Machine-learning estimates, not calculations

HfO2 in Pca21, Lu on Hf's site next to interstitial Cr by surrogate HSE06 (remark: shallow levels aren't counted) → (-3/-2) CTL below the CBM 0.58 eV
diamond cubic Si, substitutional phosphorus neighboring a vanadium interstitial by ML-predicted HSE06 → E$_{bind}$ for neutral pair from neutral constituents (energy released on pairing) 0.51 eV